crystal; space group; method; ε_2 at 3 eV excluding the intraband (Drude) term
hexagonal Fe5Sn2Te2Pd5; No. 187; ML-r2SCAN; 12.1
rhombohedral zirconium sulfocarbide (Zr2CS); No. 160; ML-r2SCAN; 9.5
cubic Ag12Sn8Pt3Au8; No. 216; ML-r2SCAN; 9.7
tetragonal LaSrGa3; No. 83; ML-r2SCAN; 11.4
monoclinic Sc8Co2Al; No. 12; ML-r2SCAN; 13.6
hexagonal ScAuGe; No. 194; ML-r2SCAN; 14.1
cubic PdSiTe; No. 198; ML-r2SCAN; 21.6
orthorhombic Sr3Pt2Zn; No. 62; ML-r2SCAN; 7.74
Ba6ZnCu2Ni9Ge8P4; R3m; ML-r2SCAN; 8.5
Mg8BiSb4O3; R-3m; ML-r2SCAN+rVV10; 13.9
monoclinic La2Rh3Al9; No. 15; ML-r2SCAN; 18.1
triclinic Ca28Ag8RhAu7; No. 2; ML-r2SCAN; 2.83
Hf4Fe3Re; P4/mmm; ML-r2SCAN; 20.6
orthorhombic Ag3Zn2Al6; No. 49; ML-r2SCAN; 11.7
Na3NpSn2Te6; C2/m; ML-r2SCAN+rVV10; 8.8
rhombohedral Ni2Rh2Ir; No. 166; ML-r2SCAN; 15.3